Estimates, from a fitted model

ML-estimated Debye temperature Θ_D [K]
CeSrSn [F-43m], 190
YBi2Cu9 [P63/mmc], 249
CeC2Sn2, 272
CaSb, 248
Ho₆MnAs₂, 235
TaFeS2, 304
Ti₂Fe₀.₆₃Ir₃.₃₇B₃, 400
orthorhombic Tb₂Mg₀.₁Zn₀.₉Ni₂ [No. 71], 252
Nd2Ga5Fe3 [P4/mnc], 306
W2.79Re2.21Si3, 347
Al₂SbN, 378
GaCoSe, 280
CeFe₂Sn, 282
BiAl(BO3)2, 398
Mg₀.₉Zn₀.₁CuP, 405
cubic Cd₂TeAs [No. 225], 170
NaCaN, 469
P3Mo2, 566
tetragonal RbRu₄O₈ [No. 87], 381
Pr₃Ni₃Bi₄, 204
Co₀.₉₅Al₀.₀₅F₂, 434
La₃Nb₁₄Sn₆W₂, 274
Fe3Sb2 [P63/mmc], 276
CeOs₄Si₁₂, 485
HoVB₄, 806
K₂IrN₃Cl₃O₅, 181
SrSnS2, 240
Al₂₀TeMo₄, 457
Yb₂H₅Au₃, 199
Ba₀.₉₂Ni₄Sb₁₀.₁Sn₁.₉, 253
Co₁.₄Fe₀.₆CrGa, 397
CdTiNi₂Sb₂, 299